Machine-learning estimates, not calculations

* fcc Ni(100)/monoclinic Pt<sub>5</sub>Se<sub>4</sub>(001): ML-predicted r2SCAN+rVV10 work of separation 2.44 J/m²
* cubic ThN(100)/orthorhombic K<sub>2</sub>Se<sub>3</sub>(010): ML-predicted r2SCAN+rVV10 (remark: this method failed a lab check: work of separation) work of separation 2.6 J/m²
* orthorhombic perovskite-structured LaInO<sub>3</sub>(100)/Cu<sub>3</sub>Au(111) interface: ML-predicted r2SCAN+rVV10 (remark: this method failed a lab check: a work of adhesion's change between two substrates) work of separation 1.26 J/m²
* SiC(110) (zinc blende type)/Ta(110) interface: ML-predicted r2SCAN+rVV10 (remark: this method failed its lab check) work of separation 4.07 J/m²